# Predictions of a model fitted to DFT for possibly hypothetical materials (not first-principles results)

1. TiThBa2O6 (R-3, no. 148): ML-DFT-r2SCAN static relative permittivity 59